Estimated by a model fitted to DFT

Pm-3m CoGa(110) on I4/m Ba2CaWO6(112)
functional: estimated r2SCAN+rVV10
remark: this method failed a lab check: work of separation
work of separation: 1.36 J/m²